# ML estimates

## LiGe₃ (Pa3̄, #205)
ML-r²SCAN, quasi-harmonic to first order results
mean linear thermal expansion at 300 K by r2SCAN: 19.2 10⁻⁶/K

## LiLa₃Mg₂Ag₃As₆ (P1, #1)
ML-r²SCAN results
formation energy: -0.98 eV/atom

## Pb(111) on GaPO4(01−12) (berlinite structure)
ML-r²SCAN+rVV10 results
remark: this method failed a lab check
work of separation: 0.47 J/m²

## AgMg₂AlTe₄ (I4̄2m, #121)
ML-r²SCAN results
electronic permittivity by r2SCAN: 6.14

## Ta2C on Cd2SeTe(110)
ML-r²SCAN with HSE06 band edges results
remark: this method failed a lab check
electron barrier: -0.41 eV

## LiAgV₂Te₃ (P6₃mc, #186)
ML-r²SCAN results
shear modulus: 24.4 GPa

## β-AlGaO₃/β-AlIn₀.₅Ga₀.₅O₃ interface, coherently strained to (001)-oriented β-Ga₂O₃
an ML model of a dielectric-dependent hybrid + SOC results
remark: this method failed a lab check
electron barrier from the first layer into the second: -0.75 eV

## AlMo gate electrode on amorphous Al₂O₃, interfacial oxygen 2 nm⁻²
ML-r²SCAN results
remark: a learned potential made the glass
unrelaxed work of separation: 2.00 J/m²